Estimates from a network trained on simulations for known or invented materials (not first-principles results)

ML-r2SCAN+rVV10 with HSE06 band edges run on ML HfS2/Rh(111) interface (remark: this method failed a lab check) finished: Schottky barrier height for electrons = 0.55 eV
ML-r2SCAN+rVV10 with HSE06 band edges run on ML WSSe (S side down)/CoSi2(110) interface (remark: this method failed a lab check) finished: Schottky barrier height for electrons = 0.58 eV
ML-r2SCAN+rVV10 with HSE06 band edges run on ML GeSe/Cu3Au(111) interface (remark: this method failed a lab check) finished: Schottky barrier height for electrons = 1.00 eV
ML-r2SCAN+rVV10 with HSE06 band edges run on ML α-In2Se3 (octahedral In down)/Ag(110) interface (remark: this method failed a lab check) finished: Schottky barrier height for electrons = -0.57 eV
ML-r2SCAN+rVV10 with HSE06 band edges run on ML BiOI/Ag(100) interface (remark: this method failed a lab check) finished: Schottky barrier height for electrons = -0.57 eV
ML-r2SCAN+rVV10 with HSE06 band edges run on ML PtS2/TiSe2 interface (remark: this method failed a lab check) finished: Schottky barrier height for electrons = 1.18 eV
ML-r2SCAN+rVV10 with HSE06 band edges run on ML α-In2Se3 (octahedral In down)/Mg(10-10) interface (remark: this method failed a lab check) finished: Schottky barrier height for electrons = -0.41 eV
ML-r2SCAN+rVV10 with HSE06 band edges run on ML phosphorene/Pt3Sn(111) interface (remark: this method failed a lab check) finished: Schottky barrier height for electrons = 0.44 eV
ML-r2SCAN+rVV10 with HSE06 band edges run on monolayer PdS2 on IrTe2 (remark: this method failed a lab check) finished: Schottky barrier height for electrons = 0.95 eV
ML-r2SCAN+rVV10 with HSE06 band edges run on ML GaS/TiC(100) interface (remark: this method failed a lab check) finished: Schottky barrier height for electrons = 0.73 eV
ML-r2SCAN+rVV10 with HSE06 band edges run on ML α-In2Se3 (tetrahedral In down)/PdTe2 interface (remark: this method failed a lab check) finished: Schottky barrier height for electrons = 0.70 eV
ML-r2SCAN+rVV10 with HSE06 band edges run on ML MoSi2N4/Tl(10-10) interface (remark: this method failed a lab check) finished: Schottky barrier height for electrons = 0.08 eV